Compound; Symmetry; Case; Method; Remark; Charge-state transition level (+/0) referenced to the VBM [eV]
Al4CO8; C2/m, #12; Al self-interstitial (Al_i); ML-r²SCAN with HSE06 band edges; further charges may be stable; 5.15
AgTlO2; R-3m, #166; F-for-O substitution (FO); ML-r²SCAN with HSE06 band edges; further charges may be stable; 0.65
Li10Si4O13; P-1, #2; Se-for-Si substitution (SeSi); ML-hybrid DFT (HSE06); further charges may be stable; 1.99
InAl2P3; Cc; interstitial P; ML-r²SCAN with HSE06 band edges; further charges may be stable; 1.09
SrAu2O4; I41/a; Sm on Sr's site; ML-r²SCAN with HSE06 band edges; "further charges may be stable; 4f levels left out"; 2.68
PHSeS; P21/m; H on S's site; ML-hybrid DFT (HSE06); further charges may be stable; 0.88
antiperovskite K3OI; -; Cl-for-O substitution (ClO); ML-hybrid DFT (HSE06); further charges may be stable; 2.29
YVO4; Cmcm; interstitial H; ML-DD-RSH-CAM; further charges may be stable; 3.52
AlGa3N4; Cm, #8; Ga self-interstitial (Ga_i); ML-hybrid DFT (HSE06); further charges may be stable; 3.65
CdAlSbSe; R3m, #160; Al on the Cd site (AlCd); ML-hybrid DFT (HSE06); further charges may be stable; 1.34
Sb2(SeO3)3; P21/c, #14; O-site vacancy (VO); ML-DD-RSH-CAM; further charges may be stable; 2.70
Hg5Zn7S12; I-4, #82; Pm-for-Zn substitution (PmZn); ML-r²SCAN+rVV10 with HSE06 band edges; "further charges may be stable; 4f levels left out"; 1.82